At the ML-HSE06 + spin-orbit coupling level, Ge/GaP0.75Sb0.25 on In0.375Al0.625As(001) shows an estimated first layer's gap of 0.374 eV.